V2NiMn (I4/mmm) by ML-DFT (r2SCAN) → formation enthalpy -0.12 eV per atom